Approximate values from a learned model (not first-principles results).

| compound | symmetry | system | method | remark | result |
|---|---|---|---|---|---|
| scheelite RaMoO4 | - | - | ML-r²SCAN | - | conduction-band effective mass 2.9 m0 |
| Ba6HfAl3Zn16Au10 | Pmc21 | - | ML-PBEsol+SOC | - | resistivity ρ at 300 K 76 μΩ-cm |
| Sb36Ga9Se55 glass | - | - | ML-r²SCAN | a learned potential made the glass | low-frequency dielectric constant 25.7 |
| amorphous Ga57Sb31Si12 oxide | - | - | ML-r2SCAN+rVV10 | a learned potential made the glass | per-atom formation energy -1.95 eV per atom |
| amorphous As20Se56Te24 | - | - | ML-r2SCAN+D3 | a learned potential made the glass | predicted band gap E_g excluding band-tail states 1.28 eV |
| BaMg3Si4O12 | C2, #5 | 300 K | ML-r²SCAN | - | isotopically pure κ_ph 4.0 W/(m K) |
| RaGeO3 | P212121, #19 | V_Ra migration, ion charge: 2, path: the easiest | ML-r2SCAN on a learned potential's paths | - | activation barrier for hopping 0.89 eV |
| PtSn3 | Cmce | (100) surface | ML-r²SCAN | - | WF 4.39 eV |
| 64SnO2-36SrO glass (mol%) | - | - | ML-r2SCAN+rVV10 | a learned potential made the glass | per-atom formation energy -2.18 eV per atom |
| Rb4HI5 | Cm | - | ML-r2SCAN+rVV10 | - | formation energy from the elements -1.37 eV per atom |
| 1T-TaSe2–ML SnSe interface | - | - | ML-r2SCAN+rVV10 with HSE06 band edges | this method failed a lab check | electron Schottky barrier 1.45 eV |
| Ge4Se49Te47 glass | - | - | ML-r2SCAN+rVV10 | a learned potential made the glass | modulus of elasticity 16.5 GPa |
| (101)-oriented Zr2O surface | Pbcn, #60 | - | ML-r²SCAN | - | WF 3.06 eV |
| (0001)-oriented WCu3 surface | P63/mmc, #194 | - | ML-GGA-PBEsol | - | WF 4.99 eV |
| FePt(101) (P4/mmm) deposited on GeF2(100) (P212121) | - | - | ML-r2SCAN+rVV10 with HSE06 band edges | this method failed a lab check | electron Schottky barrier 2.73 eV |
| In0.3125Ga0.6875P/ZnS0.0625Se0.9375 on GaAs(110) | - | - | ML-HSE06+SOC | this method failed a lab check | band offset CBM(ZnS0.0625Se0.9375) − CBM(In0.3125Ga0.6875P) -0.12 eV |